Machine-learning estimates, not calculations

## cubic Nb(110)/hexagonal NbB2(0001)
ML-predicted r2SCAN+rVV10 results
work of separation: 6.19 J/m²

## hexagonal PtSb(10-10)/cubic SrTiO3(100)
ML-predicted r2SCAN+rVV10 results
remark: this method failed a lab check: work of separation
work of separation: 0.52 J/m²

## Cu(111) on AlF3(11−20) (rhombohedral trifluoride structure)
ML-predicted r2SCAN+rVV10 results
remark: this method failed a lab check: a work of adhesion's change between two substrates
work of separation: 0.32 J/m²

## Pmmn Cu3Sn(001) on P63/mmc SrCuAs(10-12)
ML-predicted r2SCAN+rVV10 results
remark: this method failed a lab check: work of separation
work of separation: 1.33 J/m²

## cubic ScS(100)/cubic ScPd3(100)
ML-predicted r2SCAN+rVV10 results
work of separation: 2.32 J/m²

## cubic Al(100)/orthorhombic Fe3C(110)
ML-predicted r2SCAN+rVV10 results
work of separation: 3.34 J/m²

## orthorhombic Nb2C(100)/cubic Cu2O(111)
ML-predicted r2SCAN+rVV10 results
remark: this method failed a lab check: work of separation
work of separation: 2.74 J/m²

## hexagonal Ti2GaN(0001)/monoclinic Ni3Sn4(20-1)
ML-predicted r2SCAN+rVV10 results
work of separation: 3.7 J/m²

## hexagonal CoSn(0001)/tetragonal TaNi2(001)
ML-predicted r2SCAN+rVV10 results
work of separation: 4.08 J/m²

## cubic Ta3Al2C(110)/monoclinic HfS3(001)
ML-predicted r2SCAN+rVV10 results
remark: this method failed a lab check: work of separation
work of separation: 2.22 J/m²

## rhombohedral LiCoO2(0001)/tetragonal Ca4Sb2O(001)
ML-predicted r2SCAN+rVV10 results
work of separation: 1.1 J/m²

## rhombohedral Mo3Te4(01-12)/cubic BaSnO3(110)
ML-predicted r2SCAN+rVV10 results
remark: this method failed a lab check: work of separation
work of separation: 0.76 J/m²

## I4/mmm Pa(110) on Pm-3m Cu3Au(111)
ML-predicted r2SCAN+rVV10 results
work of separation: 3.31 J/m²

## orthorhombic CoB(001)/hexagonal C(0001)
ML-predicted r2SCAN+rVV10 results
work of separation: 0.45 J/m²

## hexagonal Re(10-10)/rhombohedral B6O(0001)
ML-predicted r2SCAN+rVV10 results
remark: this method failed a lab check: work of separation
work of separation: 4.84 J/m²

## cubic HfIr3(100)/cubic Pd13Te3(100)
ML-predicted r2SCAN+rVV10 results
work of separation: 4.41 J/m²

## I4/m Ti5Se4(100) on P6/mmm Li3N(10-10)
ML-predicted r2SCAN+rVV10 results
remark: this method failed a lab check: work of separation
work of separation: 0.96 J/m²

## hexagonal Co(0001)/trigonal BaMg2As2(10-11)
ML-predicted r2SCAN+rVV10 results
remark: this method failed a lab check: work of separation
work of separation: 1.34 J/m²

## cubic SrF2(111)/rhombohedral Ba2PCl(0001)
ML-predicted r2SCAN+rVV10 results
work of separation: 0.2 J/m²

## orthorhombic Ru2Si(100)/hexagonal Sr(10-10)
ML-predicted r2SCAN+rVV10 results
work of separation: 2.74 J/m²

## orthorhombic Ba3GeO(010)/cubic RbI(100)
ML-predicted r2SCAN+rVV10 results
work of separation: 0.46 J/m²

## orthorhombic NbB(010)/orthorhombic Ag3PSe4(010)
ML-predicted r2SCAN+rVV10 results
remark: this method failed a lab check: work of separation
work of separation: 2.81 J/m²

## cubic Au(111)/tetragonal Ag4SiO4(111)
ML-predicted r2SCAN+rVV10 results
remark: this method failed a lab check: work of separation
work of separation: 1.28 J/m²

## tetragonal Mo5Ge3(100)/cubic TbZn(100)
ML-predicted r2SCAN+rVV10 results
work of separation: 3.36 J/m²